Output of a DFT surrogate for possibly hypothetical materials (not calculations):

[ML-r²SCAN] trigonal CaSnIrO6(10-12) surface [P-31c], from the bulk band edges: E_vac − E_VBM = 6.6 eV
[ML-r²SCAN] trigonal Zr2(CN2)N2(0001) surface [P-3m1], from the bulk band edges: E_vac − E_VBM = 6.4 eV
[ML-HSE06] tetragonal MgZnGe2As4(100) surface [I-4], from the bulk band edges: E_vac − E_VBM = 5.2 eV
[ML-r2SCAN+rVV10] orthorhombic Ba2CaSb4(010) surface [Fdd2], from the bulk band edges: E_vac − E_VBM = 3.6 eV
[ML-HSE06] triclinic Ca12Al14O33(010) surface [P1], from the bulk band edges: E_vac − E_VBM = 5.8 eV
[ML-HSE06] orthorhombic KOH(110) surface [Cmc21], from the bulk band edges: E_vac − E_VBM = 5.2 eV
[ML-r²SCAN] tetragonal BaSn2MnS5(211) surface [I4/mcm], from the bulk band edges: E_vac − E_VBM = 4.9 eV
[ML-r²SCAN] hexagonal Ca3(BO3)As(10-13) surface [P63/mmc], from the bulk band edges: E_vac − E_VBM = 3.7 eV
[ML-HSE06] tetragonal Sc2WO6(100) surface [P42/mnm], from the bulk band edges: E_vac − E_VBM = 8.7 eV
[ML-HSE06] rhombohedral Sr3B4O9(10-11) surface [R32], from the bulk band edges: E_vac − E_VBM = 6.8 eV
[ML-r2SCAN+U] Ni9O10 [P-1], (2-21) surface, from the bulk band edges: E_vac − E_VBM = 5.2 eV
[ML-HSE06] monoclinic AgAlSeTe(010) surface [Cc], from the bulk band edges: E_vac − E_VBM = 5.9 eV